This document contains no calculations or measurements, only machine-learned estimates of what each named method would give. Some random noise has been added.

This section concerns In on Zn's site next to P on Te's site in ZnTe (F-43m), whose binding energy of the complex (neutral pair from neutral constituents, isolated defects minus complex) in surrogate DFT-HSE06 is about 2.6 eV.
The value we adopt for the surrogate r2SCAN+rVV10 relaxed work of adhesion of Ru (0001) on PbO (001) (litharge structure) with 11.6 S atoms per square nanometre where the two meet (remark: this method failed a lab check: a work of adhesion's change between two substrates) is 0.34 J m-2.
Applied to a scandium–gold defect pair (Sc(Si)–Au(i)) in diamond cubic silicon (Fd-3m, cubic), surrogate DFT-HSE06 gives the Eb for neutral defects (isolated defects minus complex) as 2.86 eV.
We consider one Cr atom in an interstitial position in the interfacial region of a-Si$_{0.9}$Ge$_{0.1}$O$_{2}$/Si (100) (remark: an idealized interface; a learned potential made the glass), for which the surrogate DFT-r2SCAN dopant segregation energy (best interface site relative to the semiconductor interior, negative if the interface is preferred) is 0.0 eV.
Next is an interstitial Ti atom held at the dopant-decorated vacancy B3V in Si-I (remark: all defects neutral), where surrogate DFT-HSE06 puts the interstitial-to-cluster binding energy at about 3.83 eV.
With exchange and correlation described by surrogate DFT-HSE06, the binding energy (positive if they attract) (between neutral defects) for the vacancy–Cu complex (V_Hf–Cuᵢ) in hafnium zirconium oxide HfZrO₄ (Pc, No. 7, modeled as an ordered alloy) is 7.44 eV.
